Surrogate-model predictions

formula; symmetry; system; functional; remark; result
wurtzite GaN; P6₃mc, no. 186; Si_{Ga}-Va_{N} complex; surrogate HSE06; -; Eb for Si_{Ga}• + Va_{N}• -> (Si_{Ga}–Va_{N})•• (positive means attraction) -0.93 eV
4H-SiC; -; complex formed by Fe substituting for C and vanadium substituting for Si; surrogate HSE06; -; Eb for Fe_{C}′ + vanadium_{Si}′ -> (Fe_{C}–vanadium_{Si})′′ (positive means attraction) 0.58 eV
ferroelectric orthorhombic HfO₂; -; Lu_{Hf}-Y_{Hf} complex; ML-HSE06; shallow levels aren't counted; double donor level (2+/+) above Ev 0.39 eV
zinc-blende InP; F-43m; As on In's site next to interstitial Mn; ML-HSE06; -; Eb for As_{In}• + Mnᵢ• -> (As_{In}–Mnᵢ)•• (positive means attraction) 0.36 eV